Estimates, from a fitted model

Columns: ML-estimated low-frequency dielectric constant; ML-estimated Debye temperature [K]; ML-estimated formation enthalpy per atom [eV/atom]
Zn5.65GaSn0.35O8 9.3 433 -1.9
InO2 11.8 430 -1.5
Cr2PtO4 (space group Fd-3m) 10.2 432 -1.8
Nb3Cd6HO14 19.3 344 -2.0
WBaZn2O6 21.4 361 -2.3
Zn3Rb2Se4 9.4 200 -1.1
Al3NdAs2H6O14 8.5 553 -2.2
Li4Cr4O11 10.5 477 -2.1